Estimated by a model fitted to DFT

monoclinic HfO2 (P21/c), Co_i defect adjacent to the O vacancy; surrogate HSE06 (remark: shallow levels aren't counted); thermodynamic +4/+3 level above the valence band 2 eV
SiC (F-43m), W on the Si site paired with a Si vacancy, q = +1, 3C; ML-predicted HSE06; migration barrier 5.72 eV
θ-Al2O3, 1NN complex of the F-on-O substitution with Sr occupying one Al site; surrogate HSE06; energy lowering upon pairing, F_O(-1) + Sr_Al(-1) → F_O–Sr_Al(-2) 0.92 eV
ZrO2 (P42/nmc), Ta_Zr–V_Zr pair [-3], tetragonal; surrogate HSE06; migration enthalpy 3.54 eV
GaN (P63mc), Ag in interstitial configuration in charge state +1, wurtzite; surrogate r2SCAN; migration barrier 0.76 eV
silicon, In_Si-Mn_Si complex; ML-HSE06 (remark: shallow levels aren't counted); thermodynamic charge transition level (0/-1) from the valence band 1.03 eV